# Learned estimates of DFT results for materials that may not exist

With ML-r2SCAN, from the Fermi surface, we obtain for Hf$_{3}$AgC (Cmcm) a mean intraband plasma frequency of 3.09 eV.